Estimated by a model fitted to DFT

Pm-3m MgAu(100) on I41/amd TbVO4(110); ML-estimated r²SCAN+rVV10 (remark: this method failed a lab check: work of separation); work of separation: 1.43 J/m²
Ir(001) on Ta-ended TaN(0001) (ε-TaN structure); ML-estimated r²SCAN+rVV10 (remark: this method has passed no lab check, and failed one on pairs that react); work of separation: 7.17 J/m²
orthorhombic CrB(010) on top of orthorhombic OsP2(010); ML-estimated r²SCAN+rVV10 (remark: this method failed a lab check: work of separation); work of separation: 3.8 J/m²
WC-type ZrTe(10-11) on top of TaN(11-20) [P-6m2]; ML-estimated r²SCAN+rVV10; work of separation: 3.75 J/m²
P-3m1 ZrS2(0001) on F-43m HoNiSb(110); ML-estimated r²SCAN+rVV10; work of separation: 1.13 J/m²
Fm-3m LiH(100) on Pnnm InS(100); ML-estimated r²SCAN+rVV10; work of separation: 0.4 J/m²
cubic ScPt3(111) on top of tetragonal Hf2Ge(112); ML-estimated r²SCAN+rVV10; work of separation: 4.22 J/m²
tetragonal CoSn2(100) on top of monoclinic CoGe(001); ML-estimated r²SCAN+rVV10; work of separation: 2.36 J/m²
P-6m2 NbN(10-10) on Pnma SrIn2O4(100); ML-estimated r²SCAN+rVV10 (remark: this method failed a lab check: work of separation); work of separation: 1.61 J/m²
MAX-phase V2GaC(0001) on top of cubic ScPt(110); ML-estimated r²SCAN+rVV10; work of separation: 3.59 J/m²
orthorhombic Mo2C(101) on top of cubic DyH2(111); ML-estimated r²SCAN+rVV10; work of separation: 2.83 J/m²
tetragonal Hf3Ge(100) on top of orthorhombic Cr3C2(001); ML-estimated r²SCAN+rVV10; work of separation: 4.43 J/m²
P63/mmc Re(10-10) on Pnma Pt2Ge3(100); ML-estimated r²SCAN+rVV10; work of separation: 3.48 J/m²
Pt3Sn(111)/NaF(001) (rock salt structure) interface; ML-estimated r²SCAN+rVV10 (remark: this method failed a lab check: a work of adhesion's change between two substrates); work of separation: 0.42 J/m²
cubic KCl(110) on top of tetragonal AlInP2(001) [zincblende (100)]; ML-estimated r²SCAN+rVV10; work of separation: 0.47 J/m²
monoclinic NbSe3(10-1) on top of monoclinic Y2Si2O7(110); ML-estimated r²SCAN+rVV10 (remark: this method failed a lab check: work of separation); work of separation: 0.42 J/m²
fcc Pt(100) on top of tetragonal CuMnAs(100); ML-estimated r²SCAN+rVV10; work of separation: 3.97 J/m²
hexagonal AgCoO2(10-10) on top of tetragonal AgAlS2(101); ML-estimated r²SCAN+rVV10; work of separation: 1.15 J/m²
tetragonal CuGaS2(101) on top of tetragonal CuAlS2(101); ML-estimated r²SCAN+rVV10; work of separation: 1.77 J/m²
K(110)/OsO2(110) (rutile structure) interface; ML-estimated r²SCAN+rVV10 (remark: this method has passed no lab check, and failed one on pairs that react); work of separation: 1.42 J/m²
cubic CaSe(100) on top of rhombohedral Ba2BiSbO6(01-12); ML-estimated r²SCAN+rVV10; work of separation: 0.73 J/m²
R-3c InF3(11-20) on P63/mmc WSe2(0001); ML-estimated r²SCAN+rVV10; work of separation: 0.33 J/m²
P-6m2 MoC(10-10) on I-43d Y2C3(100); ML-estimated r²SCAN+rVV10; work of separation: 3.01 J/m²
tetragonal RbAlF4(001) on top of monoclinic TiS3(001); ML-estimated r²SCAN+rVV10; work of separation: 0.13 J/m²